{"formula": "Cr", "sg": "#141", "case": "dilute Sn solute", "xc": "ML-r2SCAN", "enthalpy of solution from the pure element [eV]": 0.95}
{"formula": "AlAs3O6", "sg": "#14", "case": "arsenic vacancy", "xc": "ML-r²SCAN with HSE06 band edges", "remark": "further charges may be stable", "(0/+1) thermodynamic transition level above the valence band edge [eV]": 0.95}
{"formula": "La5Sn3S", "sg": "P63/mcm", "case": "(10-11) surface", "xc": "ML-RPBE", "RPBE adsorption energy of CO [eV]": -1.72}
{"formula": "ZrIr2W5", "sg": "Pn-3m", "xc": "ML-r2SCAN", "bulk modulus [GPa]": 299}
{"formula": "single-layer HfS2 in contact with VN(100)", "xc": "ML-r²SCAN+rVV10", "work per unit area to rigidly separate the interface [J m-2]": 0.75}
{"formula": "W2Rh5Ir", "sg": "#38", "xc": "ML-r2SCAN", "Drude plasma frequency [eV]": 4.34}
{"formula": "LiCoBr2F", "sg": "Ibam", "case": "(010) surface, from the bulk band edges", "xc": "ML-HSE06", "ionisation energy [eV]": 7.48}
{"formula": "amorphous niobium-tellurium-selenium (22 at.% Nb, 46 at.% Te and 32 at.% Se)", "xc": "ML-r2SCAN", "remark": "a learned potential made the glass", "DC dielectric constant": 21.8}
{"formula": "LiGeSeS", "sg": "#4", "case": "(230)-oriented surface", "xc": "ML-r2SCAN", "surface energy [J m-2]": 0.31}
{"formula": "NbON", "sg": "C2/m", "xc": "ML-HSE06, on the structure from r²SCAN", "optical dielectric constant ε∞ calculated with HSE06": 6.82}
{"formula": "Nb6RhZn", "sg": "#139", "xc": "ML-r2SCAN", "Drude plasma frequency [eV]": 4.22}
{"formula": "a-SiO2/(Ti,Y)Ox/a-HfO2 (Ti:Y = 75:25 in the interlayer)", "xc": "ML-r2SCAN", "remark": "a learned potential made the glass; this method failed a lab check; the HfO2 is largely crystalline", "change in threshold voltage [V]": -0.119}
{"formula": "C12H10Cl3N", "sg": "#15", "xc": "ML-HSE06", "estimated bandgap energy [eV]": 4.19}
{"formula": "film of CuZn(110) on SrO-terminated SrTiO3(001)", "xc": "ML-r²SCAN+rVV10 with HSE06 band edges", "ΦBn [eV]": 1.07}
{"formula": "Pt6Cu5In", "sg": "P2/m", "xc": "ML-r2SCAN", "bulk modulus [GPa]": 207}
{"formula": "Sc2B2O5", "sg": "#33", "xc": "ML-r²SCAN+U", "estimated bandgap energy [eV]": 1.34}